formula; functional; remark; hole barrier from the first layer into the second [eV]
ZnSe/Zn0.5625Cd0.4375S heterostructure, (001) orientation, at the in-plane lattice constant of InP; ML-HSE06 with spin–orbit coupling; this method failed a lab check; 0.51